About these data: all values are estimated by a machine-learned model of the named method and are neither calculated nor measured. Some random noise has been added.

For a complex of Cl substituting for C and a Pd interstitial in 4H-silicon carbide, the E_bind for neutral pair from neutral constituents (energy cost of separating the pair) at the surrogate HSE level of theory is about 2.5 eV.
[surrogate HSE] The E<sub>bind</sub> (positive if bound) for neutral pair from neutral constituents for a defect pair of a substitutional F impurity at the O site and interstitial H in zircon-type ZrSiO<sub>4</sub> is 0.47 eV.
In the surrogate HSE description of S on O's site next to interstitial Al in theta-Al2O3 (C2/m), the binding energy (positive if they attract) (between neutral defects) is -0.3 eV.
Surrogate HSE binding energy (energy cost of separating the pair) for neutral pair from neutral constituents for the Te_S–Ba_Zn complex in zincblende zinc sulfide (F-43m): about 0.2 eV.
When a single lithium interstitial held at the dopant-decorated vacancy Ga3V in diamond-cubic germanium (Fd-3m) is treated with surrogate HSE, the capture energy (drop in energy on adding one neutral interstitial to the neutral cluster) is 1.3 eV.
Estimated film-substrate work of separation (including relaxation, with the impurity remaining on the surface where it is more stable) for Fe(110) deposited over 13.8 nitrogen atoms per square nanometre on Sn-terminated Zr2SnC(0001) (remark: not checked against measurements) (surrogate r²SCAN): 0.4 J/m2.
In the surrogate HSE description of the tantalum–gold complex (Ta_B–Auᵢ) in zinc-blende BAs, the association energy for neutral defects (isolated defects minus complex) is 3.6 eV.
